Surrogate-model predictions

formula & functional & remark & result \\
\hline
LaH$_{2}$(111)/Th(100) interface & ML-estimated r2SCAN+rVV10 & - & work per unit area to separate the interface into two free surfaces 1.59 J m⁻² \\
Pm-3m VIr3(110) on R-3m Bi2Te3(0001) & ML-estimated r2SCAN+rVV10 & this method failed a lab check: work of separation & work per unit area to separate the interface into two free surfaces 2.19 J m⁻² \\
Bi$_{2}$SiO$_{5}$(110)/CaZnF$_{4}$(001) interface & ML-estimated r2SCAN+rVV10 & - & work per unit area to separate the interface into two free surfaces 0.62 J m⁻² \\
Pt(001) deposited on NbN(001) (rock salt type) & ML-estimated r2SCAN+rVV10 & this method has passed no lab check, and failed one on pairs that react & reversible work per unit area to separate the interface into two free surfaces 3.69 J m⁻² \\
Sr$_{2}$GeSe$_{4}$(010)/CaPtO$_{3}$(110) interface & ML-estimated r2SCAN+rVV10 & - & work per unit area to separate the interface into two free surfaces 1.37 J m⁻² \\
Co(0001) deposited on SrF$_{2}$(110) (fluorite type) & ML-estimated r2SCAN+rVV10 & this method failed a lab check: a work of adhesion's change between two substrates & reversible work per unit area to separate the interface into two free surfaces 0.45 J m⁻² \\
LaPd$_{3}$(110)/hexagonal ZnS(10$\bar{1}$0) interface & ML-estimated r2SCAN+rVV10 & this method failed a lab check: work of separation & work per unit area to separate the interface into two free surfaces 1.52 J m⁻² \\
Nb(110)/Ta$_{3}$N$_{5}$(110) interface & ML-estimated r2SCAN+rVV10 & this method failed a lab check: work of separation & work per unit area to separate the interface into two free surfaces 3.2 J m⁻² \\
Na(111)/NiSb(10$\bar{1}$0) interface & ML-estimated r2SCAN+rVV10 & - & work per unit area to separate the interface into two free surfaces 1.42 J m⁻² \\
Zr$_{3}$AlN(001)/RuP$_{2}$(001) interface & ML-estimated r2SCAN+rVV10 & this method failed a lab check: work of separation & work per unit area to separate the interface into two free surfaces 3.48 J m⁻² \\
rhombohedral LaAlO$_{3}$(01$\bar{1}$2)/KF(100) interface & ML-estimated r2SCAN+rVV10 & - & work per unit area to separate the interface into two free surfaces 0.64 J m⁻² \\
P6/mmm LaCu2(10-11) on Pnma LaRhO3(001) & ML-estimated r2SCAN+rVV10 & this method failed a lab check: work of separation & work per unit area to separate the interface into two free surfaces 3 J m⁻² \\